Approximate values: calculated results with some random noise added.

Density functional theory with approximate HSE06 puts the migration barrier along [0 0 1] for V(Ge)-mediated Ti(Ge) diffusion in rutile germanium dioxide (q=-4) at about 3.69 eV.
The approximate r²SCAN prediction for the 3D migration energy barrier Em of O interstitial migration in bcc molybdenum is about 0.10 eV.
The approximate HSE06 number for the migration barrier along [0 1 0] of K interstitial migration in monoclinic hafnium oxide (q=+1) is about 1.91 eV.
The approximate r²SCAN data give the E_mig within the (0 0 1) plane for Ru interstitial migration in 4H-silicon carbide (q=0) as 1.3 eV.
Applied to Sn interstitial migration in α-quartz germanium dioxide (q=+4) (remark: r2SCAN's barrier changed by -0.35 eV from the smaller supercell to the larger, so it may not be converged in the cell's size), approximate r²SCAN gives the migration barrier along [0 0 1] as 0.7 eV.
Density functional theory with approximate r²SCAN puts the E_mig within the (0 0 1) plane for Ga migration by the interstitial mechanism in LiTaO3 (R3c, rhombohedral, charge +3) at 2.72 eV.
Density functional theory with approximate HSE06 puts the E_mig within the (0 0 1) plane for Sb interstitial migration in wurtzite beryllium oxide (q=-1) at 1.24 eV.
